Machine-learning estimates, not calculations

Be(10-11) (P63/mmc) on a NbB2(10-11) (P6/mmm) substrate; surrogate r2SCAN+rVV10; ideal work of separation (W_sep): 3.2 J/m^2
Mg(10-11) (P63/mmc) on an Ag(111) (Fm-3m) substrate; surrogate r2SCAN+rVV10; ideal work of separation (W_sep): 1.9 J/m^2
TiSi(001) (Pnma) on a Ho(10-11) (P63/mmc) substrate; surrogate r2SCAN+rVV10; ideal work of separation (W_sep): 2.9 J/m^2
Ni2Si(001) (Pnma) on a Bi2Te2S(0001) (R-3m) substrate; surrogate r2SCAN+rVV10 (remark: this method failed a lab check: work of separation); ideal work of separation (W_sep): 1 J/m^2
LaGa2(0001) (P6/mmm) on a NdB6(111) (Pm-3m) substrate; surrogate r2SCAN+rVV10; ideal work of separation (W_sep): 1.9 J/m^2
R-3m Ca2PI(0001) on P-3m1 Tm2O2S(0001); surrogate r2SCAN+rVV10; ideal work of separation (W_sep): 0.2 J/m^2
Cmce Ga(001) on Cmcm YSi(010); surrogate r2SCAN+rVV10; ideal work of separation (W_sep): 2.1 J/m^2
Os(0001) (P63/mmc) on a SrMg2As2(10-11) (P-3m1) substrate; surrogate r2SCAN+rVV10 (remark: this method failed a lab check: work of separation); ideal work of separation (W_sep): 1.5 J/m^2
Fm-3m Co2MnSi(110) on Fm-3m KCl(110); surrogate r2SCAN+rVV10 (remark: this method failed a lab check: work of separation); ideal work of separation (W_sep): 0.5 J/m^2
BaGeO3(001) (P212121) on a NaBr(100) (Fm-3m) substrate; surrogate r2SCAN+rVV10; ideal work of separation (W_sep): 0.4 J/m^2
TiAl3(101) (I4/mmm) on a Tc(10-11) (P63/mmc) substrate; surrogate r2SCAN+rVV10; ideal work of separation (W_sep): 4.5 J/m^2
NbB(010) (Cmcm) on a MgSb2O6(100) (P42/mnm) substrate; surrogate r2SCAN+rVV10 (remark: this method failed a lab check: work of separation); ideal work of separation (W_sep): 4 J/m^2
Ag(111) bonded to PdSi(011); surrogate r2SCAN+rVV10 (remark: this method has passed no lab check, and failed one on pairs that react); separation work: 2.1 J/m^2
Mo2N(101) (I41/amd) on an InGaSb2(100) (P-4m2) [zincblende (110)] substrate; surrogate r2SCAN+rVV10 (remark: this method failed a lab check: work of separation); ideal work of separation (W_sep): 3 J/m^2
MnF2(100) (P42/mnm) on a BaSnO3(110) (Pm-3m) substrate; surrogate r2SCAN+rVV10; ideal work of separation (W_sep): 1.5 J/m^2
NdTe(100) (Fm-3m) on a Cu3Sn(021) (Pmmn) substrate; surrogate r2SCAN+rVV10; ideal work of separation (W_sep): 1.4 J/m^2
P63/mmc NbSe2(0001) on Fm-3m Co2MnGa(100); surrogate r2SCAN+rVV10; ideal work of separation (W_sep): 1.8 J/m^2
ScPt3(110) (Pm-3m) on a Pd(100) (Fm-3m) substrate; surrogate r2SCAN+rVV10; ideal work of separation (W_sep): 3.9 J/m^2
Fm-3m TaC(100) on Fm-3m TbAs(100); surrogate r2SCAN+rVV10; ideal work of separation (W_sep): 1.1 J/m^2
Ni3C(10-14) (R-3c) on a Sr4P2O(001) (I4/mmm) substrate; surrogate r2SCAN+rVV10 (remark: this method failed a lab check: work of separation); ideal work of separation (W_sep): 2.3 J/m^2
Imm2 Cu2GeTe3(101) on Pnma Cd2GeAs4(100); surrogate r2SCAN+rVV10 (remark: this method failed a lab check: work of separation); ideal work of separation (W_sep): 0.8 J/m^2